Surrogate-model predictions for materials that may not exist.

## monoclinic Sc3Ba3GeO12 (C2)
ML-r2SCAN, with HSE06's ε∞ results
ε_s: 18

## YV3O9 (C2221)
ML-r2SCAN meta-GGA results
ε_s: 9